compound & space group & case & functional & remark & result \\
\hline
CdTe & F$\bar{4}$3m & $\mathrm{Cr_{Cd}}$ center & ML-r2SCAN+rVV10 with HSE06 band edges & further charges may be stable & transition level above valence band (0/-1) 1.31 eV \\
junction between β-Al$_{0.5}$In$_{0.25}$Ga$_{1.25}$O$_{3}$ and β-Ga$_{1.5}$Al$_{0.5}$O$_{3}$, pseudomorphic on β-AlGaO$_{3}$(001) & - & - & an ML model of a dielectric-dependent hybrid + SOC & this method failed a lab check & hole barrier from the first layer into the second 0.11 eV \\
MgO$_{5}$Ti$_{2}$(1 1 0) surface & Cmcm & - & ML-DFT (PBEsol) & - & ionization energy 6.85 eV \\
fcc Au (111) grown on cubic SrS (100) & - & - & ML-r2SCAN+rVV10 & this method failed a lab check & work of separation 0.85 J/m² \\
Ba$_{3}$In$_{2}$P$_{7}$RbS$_{7}$ & Cm & - & ML-hybrid DFT (HSE06) & - & predicted band gap 2.46 eV \\
AuIrLa$_{3}$Mg$_{3}$Rh$_{8}$ & I$\bar{4}$ & - & ML-DFT (r2SCAN) & - & predicted band gap 0.00 eV \\
CoNi$_{6}$Si & Fm$\bar{3}$m & - & ML-DFT (r2SCAN) & - & bulk modulus 224 GPa \\
SrCa2Si4HgO12 & P-1 & - & ML-r2SCAN+U & without LO-TO splitting & highest zone-center phonon frequency 1072 cm-1 \\
Ba$_{2}$Mg$_{2}$OP$_{2}$ & C2/m & - & ML-DFT (r2SCAN) & - & mean electron effective mass 0.41 m_e \\
AgBi$_{2}$InS$_{5}$ & Cmc2$_{1}$ & $\mathrm{Pb_{Bi}}$ center, in the growth that favours it most & ML-r2SCAN with HSE06 band edges & further charges may be stable & formation energy with Fermi level in mid gap -0.04 eV \\
junction between AlSb and In$_{0.3125}$Al$_{0.6875}$As$_{0.5625}$Sb$_{0.4375}$, pseudomorphic on GaAs(001) & - & - & ML-HSE06 + SOC & this method failed a lab check & hole barrier from the first layer into the second 0.30 eV \\
Sb (0001)/BeO (10$\bar{1}$0) interface & - & - & ML-r2SCAN+rVV10 with HSE06 band edges & - & electron barrier 5.54 eV \\
a-Y$_{0.48}$Al$_{0.42}$Sr$_{0.1}$O$_{0.637}$N$_{0.542}$ & - & - & ML-r2SCAN+rVV10 & a learned potential made the glass & density 4.32 g/cm³ \\
CuZn (110)/1L-GeSe junction & - & - & ML-r2SCAN+rVV10 with HSE06 band edges & this method failed a lab check & electron barrier 0.97 eV \\
junction between SrSnO$_{3}$ and CaZrO$_{3}$, pseudomorphic on SrTiO$_{3}$(001) & - & - & an ML model of a dielectric-dependent hybrid + SOC & this method failed a lab check & electron barrier from the first layer into the second 1.92 eV \\
AgLa$_{2}$O$_{6}$Sb & P2$_{1}$/c & - & ML-hybrid DFT (HSE06) & - & static dielectric constant 19.2 \\
Ag$_{5}$Sr$_{4}$Y & P4/mmm & - & ML-DFT (r2SCAN) & - & predicted band gap 0.00 eV \\
ScAl2N3 & P63/mmc & - & ML-DFT (r2SCAN) & - & predicted band gap 1.64 eV \\
Ti & P6$_{3}$/mmc & migration of the titanium interstitial, path: the easiest & ML-r2SCAN on a learned potential's paths & - & migration barrier 0.30 eV \\
amorphous 85Al$_{2}$O$_{3}$·15Nb$_{2}$O$_{5}$ & - & - & ML-r2SCAN+rVV10 & a learned potential made the glass & formation energy -3.16 eV/atom \\
Th2UMn3P6 & Pmm2 & (001) surface & ML-DFT (r2SCAN) & - & surface energy 1.19 J/m2 \\
junction between In$_{0.5}$Al$_{0.1875}$Ga$_{0.3125}$P and In$_{0.5}$Al$_{0.125}$Ga$_{0.375}$As, pseudomorphic on GaSb(001) & - & - & ML-HSE06 + SOC & this method failed a lab check & electron barrier from the first layer into the second -0.45 eV \\
F-43m ZnTe(110) on P63/mmc BN(0001) & - & - & ML-r2SCAN+rVV10 & this method failed a lab check & work of separation 0.23 J/m² \\
amorphous 37.9Nb$_{2}$O$_{5}$·45.5TiO$_{2}$·16.6WO$_{3}$ & - & - & ML-r2SCAN+rVV10 & a learned potential made the glass & Young's modulus 71 GPa \\